Estimates, from a fitted model

Columns: ML-estimated mean atomic volume [Å³ per atom]; ML-estimated bulk modulus [GPa]
gadolinium oxyorthosilicate = 13.29 116
H₇AuC₂N₄OF₄ = 10.42 14.3
Ba₂O₆VY = 15.34 112
LuGePd2 = 17.05 134
HNa₄Ni₃P₃S₁₃ = 20.6 28.4
CuAg5C2PO4 = 14.26 59
La2VP2O8 = 13.31 96
La2Te5 = 31.7 48.3
H₈N₁₆Sr₁₀Ti₅ = 13.93 72
CO₃Zr = 11.94 119
CdAs6Ru6 = 15.79 166
NaNi₄O₁₂V₃ = 11.09 122
cesium hexachlorotechnetate = 29.8 13.2
Mn2Cu2Bi2O = 18.16 61
Cl₁₁Ta₃TlV = 23.2 30.7
Au₂BaO₁₄P₄ = 14.47 36.0
Br₂Ga₄H₈O (space group P2₁/c, #14) = 16.11 11.5
GeH₁₆Se₃C₇ = 11.60 8.1
K₂P₇H₂₇C₉ = 11.80 8.7
As₃CaH₃N₃NaO₆ = 12.57 35.7
Cu₃Sb₀.₆₉Sn₀.₃₁S₄ = 19.57 69
CaY2PdW3O14 = 12.95 113
Y₀.₈Bi₀.₂NO₄ = 12.73 64
Cl₂CsLi = 28.1 19.3